Estimated by a model fitted to DFT

According to surrogate HSE06, B on the Hf site paired with Se substituting for O in monoclinic HfO2 has an energy lowering upon pairing, B_Hf(-3) + Se_O(0) → B_Hf–Se_O(-3) of 1.89 eV.